# Neural-network predictions for possibly hypothetical materials (not first-principles results)

Ta₂SiO₄ in #227 by ML-r²SCAN -> mean atomic volume 11.3 Å³ per atom
FeVF₅ in #15 by ML-r2SCAN+U -> predicted smallest direct gap 1.30 eV